# Properties predicted by machine learning for real and hypothetical materials

Sr3V6O6As8 (space group #147) / ML-r²SCAN+rVV10 / bulk modulus 63 GPa